At the ML-r2SCAN+rVV10 with HSE06 band edges level, the I4/mmm Rb2CaH4 (001)/Fm-3m NaCl (100) interface, fit 2 shows a ΔEv (film relative to the substrate) of 1.9 eV.
At the ML-r2SCAN+rVV10 with HSE06 band edges level, I4/mmm Th2N2Te(103) on P2/c MgWO4(110) shows a ΔEv (film relative to the substrate) of 3.9 eV.
According to ML-r2SCAN+rVV10 with HSE06 band edges, I41/a NbO2(100) on Pm-3m SrZrO3(100) has a ΔEv (film relative to the substrate) of 2.5 eV.
At the ML-r2SCAN+rVV10 with HSE06 band edges level, the Fm-3m NaF (100)/R-3c Al2O3 (0001) interface, fit 2 shows a ΔEv (film relative to the substrate) of -2.3 eV.
According to ML-r2SCAN+rVV10 with HSE06 band edges, the Fm-3m Cs2SnCl6 (111)/P-43m Cu3VSe4 (110) interface has a ΔEv (film relative to the substrate) of -3.2 eV.
At the ML-r2SCAN+rVV10 with HSE06 band edges level, the P-4m2 InGaP2 (001) [zincblende (100)]/I-42m Cu2CdSnTe4 (001) interface shows a ΔEv (film relative to the substrate) of 0.1 eV.
At the ML-r2SCAN+rVV10 with HSE06 band edges level, P21/m HfS3(001) on R-3m Bi2GeTe4(0001) shows a ΔEv (film relative to the substrate) of -1.5 eV.
According to ML-r2SCAN+rVV10 with HSE06 band edges, R-3c Al2O3(0001) on Fm-3m GeTe(110) has a ΔEv (film relative to the substrate) of -3.5 eV.
According to ML-r2SCAN+rVV10 with HSE06 band edges, the Fddd Sc2Te3 (001)/R-3c NdAlO3 (10-14) interface (remark: 4f levels left out) has a ΔEv (film relative to the substrate) of 3.7 eV.
At the ML-r2SCAN+rVV10 with HSE06 band edges level, the P4/nmm WO3 (001)/P63/mmc GaSe (0001) interface shows a ΔEv (film relative to the substrate) of -2.3 eV.
According to ML-r2SCAN+rVV10 with HSE06 band edges, the F-43m ScPtSb (110)/Pn-3m SiC2N4 (111) interface has a ΔEv (film relative to the substrate) of 3.1 eV.
According to ML-r2SCAN+rVV10 with HSE06 band edges, the P-3c1 Mg4Nb2O9 (0001)/P63mc GaN (10-10) interface has a ΔEv (film relative to the substrate) of -2.0 eV.
At the ML-r2SCAN+rVV10 with HSE06 band edges level, the Imm2 SrSi6N8 (010)/Pna21 BiInO3 (110) interface shows a ΔEv (film relative to the substrate) of 0.8 eV.
According to ML-r2SCAN+rVV10 with HSE06 band edges, Pnma Sb2Se3(100) on 4H SiC(0001)A has a ΔEv (film relative to the substrate) of 1.1 eV.
According to ML-r2SCAN+rVV10 with HSE06 band edges, Fm-3m BaF2(111) on I-4 ZnIn2Te4(100), fit 2 has a ΔEv (film relative to the substrate) of -3.3 eV.
At the ML-r2SCAN+rVV10 with HSE06 band edges level, the Pm-3m CsPbBr3 (110)/R-3m NaScO2 (10-11) interface shows a ΔEv (film relative to the substrate) of 1.9 eV.
According to ML-r2SCAN+rVV10 with HSE06 band edges, the I41/a CaZnF4 (112)/P63/mmc MoTe2 (0001) interface has a ΔEv (film relative to the substrate) of -5.0 eV.
According to ML-r2SCAN+rVV10 with HSE06 band edges, the Fd-3m ZnAl2O4 (111)/I4/mcm Ba3SiO5 (112) interface has a ΔEv (film relative to the substrate) of -1.1 eV.
At the ML-r2SCAN+rVV10 with HSE06 band edges level, the Pnma Sb2Se3 (101)/Pnnm FeAs2 (101) interface shows a ΔEv (film relative to the substrate) of -0.4 eV.
According to ML-r2SCAN+rVV10 with HSE06 band edges, I4mm BaSrTi2O6(100) [perovskite (110)] on P63/mmc WSe2(0001) has a ΔEv (film relative to the substrate) of -2.0 eV.
According to ML-r2SCAN+rVV10 with HSE06 band edges, R-3m SrCN2(01-12) on R-3m SrZrN2(10-14) has a ΔEv (film relative to the substrate) of -1.8 eV.
According to ML-r2SCAN+rVV10 with HSE06 band edges, the Pm-3m SrTiO3 (110)/Fm-3m CaF2 (110) interface has a ΔEv (film relative to the substrate) of 3.2 eV.
According to ML-r2SCAN+rVV10 with HSE06 band edges, Ia-3 Dy2O3(110) on P-4m2 HgCdTe2(100) [zincblende (110)] (remark: 4f levels left out) has a ΔEv (film relative to the substrate) of -1.9 eV.
At the ML-r2SCAN+rVV10 with HSE06 band edges level, the Cmce Ba2PdF6 (100)/F-43m InP (100) interface shows a ΔEv (film relative to the substrate) of -2.7 eV.